Approximate values: calculated results with some random noise added.

This section concerns a W₀.₇₅Mo₀.₂₅Te₂/GaSe heterobilayer (remark: this method failed a lab check: barrier for holes), whose hole barrier from the lower sheet into the upper in approximate r2SCAN+rVV10 with HSE06 band edges is about -1.42 eV.
Based on approximate HSE06 + SOC, the shift of the electron barrier for In in a void of the film (site 1, with 2 Ti and 8 Si as neighbours) at a contact of amorphous Ti0.50Si0.50 on Si, sample 1 is estimated at about 0.2 eV.
As for the Zr_Si–Kᵢ complex in α-quartz silica (#154) (remark: the host may rearrange around Zr_Si–K_i(-1); Zr_Si–K_i(-1) may not be converged), the metastable transition level below conduction band (0/-1) with approximate hybrid DFT (HSE06) comes out at about 1.50 eV.
What does approximate r2SCAN+rVV10 with HSE06 band edges give for the valence offset (film less substrate) of the hexagonal BeO(101̄0)/tetragonal AgInS₂(110) interface? -2.76 eV.
The entry for Ga on Si's site next to a vacancy of Si in 4H-SiC (P63mc) (remark: Ga_Si–v_Si(-1) can rearrange into a lower defect; Ga_Si–v_Si can rearrange into a lower defect; v_Si can rearrange into a lower defect) records the approximate DFT (r2SCAN) binding energy (positive if they attract) (Ga_Si(-1) + v_Si(0) → Ga_Si–v_Si(-1)) as about -0.28 eV.
Property: binding energy (positive if they attract) (between neutral defects); system: Si on Hf's site next to interstitial Li in monoclinic HfO2 (P21/c); approximate hybrid DFT (HSE06) value: about 2.00 eV.
Q: What is the approximate hybrid DFT (HSE06) top of the highest hop in which the guest moves for S migration by the vacancy mechanism in SiC (P63mc, 4H, on Si's site, paired with a vacancy of Si, charge +1, unpaired electrons: 1)? A: 2.58 eV.
Approximate DFT (r2SCAN) segregation energy (from the interior of Si) for interstitial Cu at the Si₀.₇₅Ge₀.₂₅/Si(110) interface (2D concentration of 0.6×10¹⁴ atoms per cm²) (remark: the alloy is an ordered stand-in): about 0.05 eV.
The value we adopt for the approximate r2SCAN+rVV10 with HSE06 band edges hole barrier from the lower sheet into the upper of a BN/PtSeTe heterobilayer (remark: this method failed a lab check: barrier for holes) is about 2.1 eV.
In the approximate DFT (r2SCAN) description of Mg hopping between interstitial positions in corundum aluminum oxide (q=+2), the migration barrier (in all three dimensions) is about 3.2 eV.
In approximate r2SCAN with HSE06 band edges, the electron barrier associated with the NiGa/InAs(110) interface (remark: this method failed a lab check: a barrier's change between two contacts on one III–V crystal; this method failed a lab check: a barrier's change between two nitrides or other such compounds on Si or Ge) is -0.36 eV.
The approximate DFT (r2SCAN) functional places the upper bound on the migration barrier (within the (0 1 0) plane) for Br migration by the interstitial mechanism in HfZrO4 (Pc, ordered ferroelectric, charge +1) at 1.7 eV.
Result for the amorphous HfO₂/crystalline MoZrN₂ interface, interfacial oxygen 2 nm⁻² (remark: a learned potential made the glass), approximate DFT (r2SCAN) level, unrelaxed work of separation: 3.7 J/m².
The table lists the approximate DFT (r2SCAN) segregation energy (from the interior of Ge) for substitutional Zn on Ge or Si sites at the Ge/Si(110) interface (2D concentration of 1.59×10¹⁴ atoms per cm²) as about 0.11 eV.
